Rough figures, taken from calculations and perturbed at random

* monoclinic HfO2 (P21/c), single Sc atom replacing Hf adjacent to one Lu atom in place of a host Hf atom: approximate HSE06 0/-2 level relative to the VBM 0.87 eV